Machine-learning estimates for known or invented materials (not first-principles results)

formula; symmetry; case; theory; ionization potential (IP) [eV]
Cs2S; Fm-3m; (110) facet, from the bulk band edges; ML-HSE06 hybrid DFT; 3.61
Mg2GeO4; I4/mmm; (001) facet, from the bulk band edges; ML-r2SCAN meta-GGA; 6.06
PuNpSi4Ge4Se12O12; P21/m; (001) surface, from the bulk band edges; ML-HSE06 hybrid DFT; 6.58
Mn2TaO3(PO4); Cm; (010) surface, from the bulk band edges; ML-HSE06 hybrid DFT; 6.37
BaGeO3; Pm; (10-1) facet, from the bulk band edges; ML-HSE06 hybrid DFT; 7.15
Rb2CdI4; P2_1/m; (001) facet, from the bulk band edges; ML-HSE06 hybrid DFT; 5.84
Sr2Cu2CoO2Te2; I4/mmm; (001) surface, from the bulk band edges; ML-HSE06 hybrid DFT; 5.53
C4H10I3NOPb; P2_12_12_1; (010) facet, from the bulk band edges; ML-r2SCAN meta-GGA; 6.02